{"compound": "Mg2Rh3Sn2 (10-14) surface", "space_group": "R3m", "method": "ML-r²SCAN", "surface energy [J/m²]": 1.29}
{"compound": "Y3Mg4Sc9N4 (10-2) surface", "space_group": "P21/m", "method": "ML-r²SCAN", "surface energy [J/m²]": 1.15}
{"compound": "Ag3Mn", "space_group": "C2/m", "system": "(131) surface", "method": "ML-r²SCAN", "surface energy [J/m²]": 1.04}
{"compound": "MnScAlS4 (101) surface", "space_group": "I-4", "method": "ML-r²SCAN+rVV10", "surface energy [J/m²]": 0.70}